At the ML-r2SCAN level, cubic Mg31BeO32 (Pm-3m) shows an electronic permittivity by r2SCAN of 2.98.

At the ML-r2SCAN+U and HSE06 level, Rb9V3Ge3MoF24 (R3m) shows an electronic permittivity of 2.34.

At the ML-HSE06 level, orthorhombic K2Pd3S4 (Fmmm) shows an electronic permittivity of 5.84.

At the ML-HSE06 level, cubic SrAgTiNbO6 (F-43m) shows an electronic permittivity of 5.50.